crystal	symmetry	case	method	VBM depth below vacuum [eV]
tetragonal BCsKNaP2	P4/nmm, No. 129	(001) facet	ML-r²SCAN	1.89